- Y2MnSb12Rh9 (I4/mmm): ML-r2SCAN+rVV10 volume-normalized absorption cross section of a small nanosphere in water (700–1350 nm) 5.49 μm²/μm³
- CuZn7 (Fm-3m): ML-DFT (r2SCAN) reflectance dip wavelength 480 nm
- Sr6Te4Pd6Rh (R-3m, #166): ML-r2SCAN+rVV10 imaginary part of the dielectric constant due to interband transitions at 2 eV 10.2
- CoIn2AlO6 (R3, #146): ML-r2SCAN+U minimum phonon thermal conductivity 1.76 W/m·K
- Y2CaTiO6 (R-3, #148): ML-hybrid DFT (HSE06) normal-incidence reflectivity from ε∞ 0.108
- Mo20HGa42 (Immm): ML-DFT (r2SCAN) maximum magnetic moment on an individual atom 0.44 μB
- Eu3Al2P4 (C2/c): ML-DFT (r2SCAN) TD 305 K
- ordered MgGe0.5Si0.5As2 (I-4, #82), point defect V(Ge), at the chemical potential limit most favorable to the defect: ML-r2SCAN with HSE06 band edges (remark: further charges may be stable) formation energy (charge +1, Fermi level at VBM) 1.85 eV
- InGa2Fe3Pd2Rh (I-4, #82): ML-DFT (r2SCAN) 12 component of the elastic stiffness tensor in Voigt notation 129 GPa
- BiYSe3 (R3m, #160), point defect V(Bi), at the chemical potential limit most favorable to the defect: ML-r2SCAN+rVV10 with HSE06 band edges (remark: further charges may be stable) formation energy (charge +1, Fermi level at VBM) 1.89 eV
- Li2Sm (Pnma, #62): ML-DFT (r2SCAN) lightness (L*) 83.9
- CsAuSeS (C2/m): ML-r2SCAN+rVV10 shifted to the HSE06 gap direct optical absorption coefficient α at λ = 589 nm 0.3 per μm